# ML estimates for real and hypothetical materials (not calculations)

NiBi₃Sb₆W₂O₂₀ (P1̄, #2), vacancy on the oxygen sublattice (V_O), Δμ at the growth limit of lowest defect ΔHf by ML-r2SCAN with HSE06 band edges (remark: further charges may be stable) -> formation energy for EF in the middle of the band gap 1.07 eV
ordered Ga₀.₇₅Al₀.₂₅Se (P6₃mc, #186) by ML-HSE06 -> electronic contribution to the dielectric constant 6.41